Rough figures, taken from calculations and perturbed at random

Task: estimate the approximate hybrid DFT (HSE06) result for the S-Sc pair (S_O–Sc_Hf) in m-HfO2 (remark: a level of S_O–Sc_Hf may be missing).
Answer: binding energy Eb (positive = bound) for neutral pair from neutral constituents 1.91 eV